Calculated results with some random noise added

When an empty C lattice site adjacent to a single N atom replacing C in 4H-SiC (space group P63mc) is calculated with approximate HSE06, the complex binding energy, N_C(+1) + v_C(-1) → N_C–v_C(0) is 0.7 eV.
We ran approximate HSE06 on the first-neighbour pair formed by the Hf_Y substitutional defect and Al on the Y sublattice in bixbyite Y2O3 and found that its association energy for Al_Y(+1) + Hf_Y(+1) → Al_Y–Hf_Y(+2) is -0.63 eV.
We ran approximate HSE06 on the Ca_Al-Mg_Al complex in α-Al2O3 and found that its binding energy in the neutral charge state is 1.04 eV.
When C occupying one O site paired with Cu at an interstitial site at nearest-neighbour distance in monoclinic HfO2 is calculated with approximate HSE06 (remark: C_O–Cu_i(+7) may not be converged; C_O–Cu_i(+5) may not be converged; a level of C_O–Cu_i may be missing), the CBM-referenced depth of ε(+7/+5) is 4.23 eV.
We ran approximate HSE06 on a complex of one Ga atom in place of a host As atom and the Sn-on-Ga substitution at nearest-neighbour separation in zinc-blende GaAs (space group F-43m) (remark: Ga_As–Sn_Ga(+1) can rearrange into a lower defect) and found that its complex binding energy, Ga_As(0) + Sn_Ga(+1) → Ga_As–Sn_Ga(+1) is 0.19 eV.
We ran approximate HSE06 on Be on Ga's site next to N on O's site in β-Ga2O3 (remark: Be_Ga–N_O(+4) has rearranged away from the named sites; Be_Ga–N_O(+4) may not be converged; the host may rearrange around Be_Ga–N_O(+3); the host may rearrange around Be_Ga–N_O(+4)) and found that its thermodynamic charge transition level (+4/+3) from the valence band is 1.04 eV.
When the P interstitial, q = +5 in HfZrO4 (space group Pc) (ordered ferroelectric) is calculated with approximate r2SCAN (remark: r2SCAN's barrier changed by -0.33 eV from the smaller supercell to the larger, so it may not be converged in the cell's size), the migration enthalpy (along [1 0 0]) is 1.8 eV.
When C on B's site next to O on N's site in h-BN (space group P63/mmc) is calculated with approximate HSE06, the binding energy (positive if they attract) (C_B(-1) + O_N(-1) → C_B–O_N(-2)) is 1.63 eV.
We ran approximate r2SCAN on Ni on interstitial sites carrying total charge 0 in BeO (space group P63mc) (wurtzite) and found that its kinetic barrier to long-range diffusion (within the (0 0 1) plane) is 0.64 eV.
When a complex of the As-on-B substitution and an interstitial H atom at nearest-neighbour separation in zinc-blende BAs is calculated with approximate HSE06, the ε(0/-1) − E_V is 1.9 eV.
When the nearest-neighbour pair of a single Zr vacancy and the Si_Zr substitutional defect in monoclinic ZrO2 is calculated with approximate HSE06 (remark: Si_Zr–v_Zr(-4) may not be converged; some electrons of Si_Zr(-2) may be the host's own; v_Zr can rearrange into a lower defect), the complex binding energy with E_F at the conduction band's bottom is 1.25 eV.
When a nearest-neighbor pair of a missing O atom and Zr on the Sc site in cubic Sc2O3 (space group Ia-3) is calculated with approximate HSE06, the ε(-1/-2) referenced to the valence band edge is 5.51 eV.
We ran approximate HSE06 on substitutional Si on the Al site immediately neighbouring a single Al vacancy in wurtzite AlN and found that its ε(+2/+1) − E_V is 0.31 eV.
When Al substituting for Si adjacent to a single Al atom replacing Si in alpha-quartz SiO2 (space group P3221) is calculated with approximate HSE06, the fixed-charge binding energy (q = 0) is 0.55 eV.
We ran approximate HSE06 on a single Mn atom replacing Ga next to S at a site normally held by N in wurtzite GaN (space group P63mc) and found that its neutral complex dissociation energy is 2.05 eV.
We ran approximate HSE06 on F on O's site next to Sr on La's site in rhombohedral LaAlO3 (space group R-3c) and found that its neutral binding energy is 5.51 eV.